Estimated by a model fitted to DFT

Calculations on the O-Cu pair (O$_{i}$–Cu$_{i}$) in α-quartz SiO$_2$ (P3$_2$21, #154) with ML-predicted HSE06 (remark: shallow levels aren't counted) yield an ε(−/3−) − E$_v$ of 7.68 eV. With ML-HSE06, we obtain for the Na-Au pair (Na$_{i}$–Au$_{C}$) in 4H-SiC a binding energy E$_b$ for Au$_{C}^{0}$ + Na$_{i}^{+}$ ⇌ (Au$_{C}$–Na$_{i}$)$^{+}$ (energy cost of separating the pair) of 0.65 eV.